Estimates for ideal, clean interfaces

Formula	Functional	Remark	Result
calcium (001) on MoSi-ended trimolybdenum silicide (001) (A15 structure)	surrogate r2SCAN+rVV10	this method has passed no lab check, and failed one on pairs that react	interfacial cleavage energy 2.23 J/m2
Bi(0001) on CaSnO3(001) (orthorhombic perovskite structure)	surrogate r2SCAN+rVV10	this method failed a lab check: a work of adhesion's change between two substrates	interfacial cleavage energy 0.47 J/m2
rock-salt potassium fluoride (100) with an orthorhombic Y3Ge5 (001) overlayer	surrogate r2SCAN+rVV10	this method failed a lab check: work of separation	work of separation (WoS) 0.24 J/m2
trigonal Co2AlSi2 (11-20) with a tetragonal Ti5Se4 (110) overlayer	surrogate r2SCAN+rVV10	-	work of separation (WoS) 1.5 J/m2